ML estimates for real and hypothetical materials (not simulated directly)

ML-r2SCAN with HSE06's shift gives amorphous tantalum magnesium strontium oxide (Ta0.45Mg0.33Sr0.22O1.675) (remark: a learned potential made the glass; this method failed a lab check) a predicted Tauc gap of 5.10 eV.
ML-r2SCAN with HSE06's shift predicts that amorphous Si55Al32La13 oxynitride with 25% N (remark: a learned potential made the glass; this method failed a lab check) has a predicted Tauc gap of 5.36 eV.
ML-r2SCAN with HSE06's shift predicts that amorphous zinc boron silicon oxide (Zn0.38B0.33Si0.29O1.455) (remark: a learned potential made the glass; this method failed a lab check) has a predicted Tauc gap of 4.66 eV.
ML-r2SCAN with HSE06's shift predicts that amorphous tantalum lanthanum hafnium oxide (Ta0.42La0.29Hf0.29O2.065) (remark: a learned potential made the glass; this method failed a lab check) has a predicted Tauc gap of 5.01 eV.